Estimates, from a fitted model

compound | ML-estimated Young's modulus [GPa]
C2Hf2Si3Ta3 | 302
Ta0.98Ti0.98V0.034Co0.006C2 | 514
Ni5Sr | 148
Sn2Sr3 | 46.7
Dy2Ce2O7 | 205
Pd3SmO4 | 145
Pd0.95Ru0.05 | 141
Ni0.3Cu0.7 | 159
Sb2P3Se9 | 30.1
Li2P3 | 66
Ti2AlC0.28N0.72 | 289
Re3ZnC [Pm-3m] | 331
Pr3Nb0.5Ta0.5O7 | 170
GeB10Mo5W2 | 465
Zr3Fe2 | 109
CaK2P2FeO8 | 79